Machine-learning estimates, not calculations

Formula  Theory  Interface separation energy [J m⁻²]
I4/mcm TiSb₂ (110)/C2/c Pd₅B₂ (201) interface  surrogate r2SCAN+rVV10  2.58